| Formula | Symmetry | Case | Method | Remark | Result |
|---|---|---|---|---|---|
| Cu7Al3 | C2/m | - | ML-DFT-r2SCAN | - | bulk modulus 150 GPa |
| monoclinic Ti4W2C3As3 | C2/c, #15 | neutral missing C atom, under carbon-rich conditions | ML-DFT-r2SCAN | - | formation energy 1.75 eV |
| monoclinic Cd2ZnTe3 | Cc, #9 | N at the Te position, defect formation energy minimized over growth conditions | ML-r2SCAN+rVV10 with HSE06 band edges | further charges may be stable | formation energy with Fermi level in mid gap 2.33 eV |
| a-SiO2-Al2O3-K2O (molar ratio 69.3:26.8:3.9) | - | - | ML-r2SCAN+rVV10 | a learned potential made the glass | formation energy -3.03 eV/atom |
| NaAgMn2Cl6 | R3 | Na migration by the interstitial mechanism, charge: 1, path: the easiest | ML-r2SCAN+U+rVV10 on a learned potential's paths | - | migration barrier 0.35 eV |
| AgNbO3/KTaO3 on a (001) LaScO3 substrate | - | - | an ML model of a dielectric-dependent hybrid with spin–orbit coupling | this method failed a lab check | electron barrier from the first layer into the second 0.66 eV |
| monolayer Bi2Te3 on CoSi2(110) | - | - | ML-r2SCAN+rVV10 with HSE06 band edges | this method failed a lab check | electron barrier -0.61 eV |
| rhombohedral Y3HfNi8 | R3m, #160 | Hf_Ni + Ni_Hf antisite pair, charge: 0 | ML-DFT-r2SCAN | - | energy to exchange two nearby atoms 1.16 eV |
| PbSn0.5Ti0.5O3/BaTiO3 on a (001) SrTiO3 substrate | - | - | an ML model of a dielectric-dependent hybrid with spin–orbit coupling | this method failed a lab check | hole barrier from the first layer into the second 0.61 eV |
| Ag2InSbS4 | Pmn21 | (010) surface, from the bulk band edges | ML-r2SCAN+rVV10 | - | ionization potential 5.82 eV |
| tetragonal HfCoN | P4/nmm, #129 | (101) surface | ML-DFT-r2SCAN | - | surface energy 2.32 J/m² |
| a-Se31Ge29S21Ga19 | - | - | ML-r2SCAN+D3 | a learned potential made the glass | predicted gap without tail states 1.70 eV |